Estimates for ideal, clean interfaces

* P63/mmc Hf(0001) on Pnma LaYO3(100): ML-estimated r2SCAN+rVV10 (remark: this method failed a lab check: work of separation) work of separation per unit area 2.21 J/m2
* RuAl(100) (Pm-3m)/RbSmS2(0001) (R-3m) stack: ML-estimated r2SCAN+rVV10 (remark: this method failed a lab check: work of separation) work of separation per unit area 0.63 J/m2
* P-3m1 Pr2O2Se(0001) on Fm-3m Na2S(111): ML-estimated r2SCAN+rVV10 work of separation per unit area 0.37 J/m2
* Pr2O3(0001) (P-3m1)/Bi2O2Te(101) (I4/mmm) stack: ML-estimated r2SCAN+rVV10 work of separation per unit area 0.69 J/m2
* Li(111) (Im-3m)/SrHBr(001) (P4/nmm) stack: ML-estimated r2SCAN+rVV10 (remark: this method failed a lab check: work of separation) work of separation per unit area 0.28 J/m2
* TiSe(10-10) (P63/mmc)/LaOF(100) (P4/nmm) stack: ML-estimated r2SCAN+rVV10 (remark: this method failed a lab check: work of separation) work of separation per unit area 0.36 J/m2
* R-3c GaF3(0001) on P-3m1 CaCd2Sb2(0001): ML-estimated r2SCAN+rVV10 work of separation per unit area 1.19 J/m2
* Fm-3m Na2Se(110) on Fm-3m Rb2PtCl6(110): ML-estimated r2SCAN+rVV10 work of separation per unit area 0.32 J/m2
* Cmcm CsCuO(010) on P63/mmc Al5C3N(0001): ML-estimated r2SCAN+rVV10 work of separation per unit area 0.35 J/m2
* Cu3Sn(100) (Pmmn)/MoS2(0001) (R3m) stack: ML-estimated r2SCAN+rVV10 (remark: this method failed a lab check: work of separation) work of separation per unit area 0.45 J/m2
* Ni(111) on NaF(110) (rock salt structure): ML-estimated r2SCAN+rVV10 (remark: this method failed a lab check: a work of adhesion's change between two substrates) interface separation energy 0.6 J/m2
* Zr2Se(010) (Pnnm)/MoTe2(0001) (P63/mmc) stack: ML-estimated r2SCAN+rVV10 (remark: this method failed a lab check: work of separation) work of separation per unit area 1.09 J/m2
* Nb3Ge(110) (Pm-3n)/Al2O3(01-12) (R-3c) stack: ML-estimated r2SCAN+rVV10 (remark: this method failed a lab check: work of separation) work of separation per unit area 2.13 J/m2
* TaN(10-11) (P-62m)/PtGe(011) (Pnma) stack: ML-estimated r2SCAN+rVV10 work of separation per unit area 2.24 J/m2
* Pnma CoB(001) on Pm-3m MgAg(110): ML-estimated r2SCAN+rVV10 work of separation per unit area 2.93 J/m2
* LaTe(100) (Fm-3m)/InGaAs2(100) (P-4m2) [zincblende (110)] stack: ML-estimated r2SCAN+rVV10 (remark: this method failed a lab check: work of separation) work of separation per unit area 1.02 J/m2
* P4/mmm MnIr(110) on Pnma CaTiO3(001): ML-estimated r2SCAN+rVV10 (remark: this method failed a lab check: work of separation) work of separation per unit area 1.67 J/m2
* K2Te(110) (Fm-3m)/InSb(110) (F-43m) stack: ML-estimated r2SCAN+rVV10 work of separation per unit area 0.39 J/m2
* interface between Ni(001) and wurtzite-type GaN(11−20): ML-estimated r2SCAN+rVV10 (remark: this method failed its lab check) interface separation energy 2.69 J/m2
* ZnAl2O4(110) (Fd-3m)/Ca3WO6(10-1) (P21/c) stack: ML-estimated r2SCAN+rVV10 work of separation per unit area 2.48 J/m2
* HfSi(210) (Pnma)/TiS3(001) (P21/m) stack: ML-estimated r2SCAN+rVV10 (remark: this method failed a lab check: work of separation) work of separation per unit area 1.22 J/m2
* TiW(110) (Fd-3m) [bcc (110)]/NbN(10-12) (P-6m2) stack: ML-estimated r2SCAN+rVV10 work of separation per unit area 4.61 J/m2
* Ti2GaC(10-10) (P63/mmc)/SrBi2O4(100) (C2/m) stack: ML-estimated r2SCAN+rVV10 (remark: this method failed a lab check: work of separation) work of separation per unit area 0.82 J/m2
* TiRe(100) (Pm-3m)/Ti3O(0001) (P-31c) stack: ML-estimated r2SCAN+rVV10 work of separation per unit area 5.84 J/m2
* TaC(100) (Fm-3m)/TaRuSb(110) (F-43m) stack: ML-estimated r2SCAN+rVV10 (remark: this method failed a lab check: work of separation) work of separation per unit area 2.23 J/m2
* MnPt(001) (P4/mmm)/MgSe2(100) (Pa-3) stack: ML-estimated r2SCAN+rVV10 (remark: this method failed a lab check: work of separation) work of separation per unit area 2.11 J/m2
* F-43m InSb(110) on F-43m ScPtSb(110): ML-estimated r2SCAN+rVV10 work of separation per unit area 1.7 J/m2
* P6/mmm ScB2(0001) on P63mc ZnS(0001)A: ML-estimated r2SCAN+rVV10 (remark: this method failed a lab check: work of separation) work of separation per unit area 1.95 J/m2
* TiNb3O6(10-11) (R-3)/TlInSe2(110) (I4/mcm) stack: ML-estimated r2SCAN+rVV10 work of separation per unit area 0.99 J/m2
* Nb(110) (Im-3m)/SrSi6N8(100) (Imm2) stack: ML-estimated r2SCAN+rVV10 (remark: this method failed a lab check: work of separation) work of separation per unit area 3.34 J/m2
* Pd3Sn(111) (Pm-3m)/Ta(111) (Im-3m) stack: ML-estimated r2SCAN+rVV10 work of separation per unit area 4.2 J/m2
* Pm-3m Cu3Au(110) on P6/mmm HfB2(0001): ML-estimated r2SCAN+rVV10 work of separation per unit area 4.22 J/m2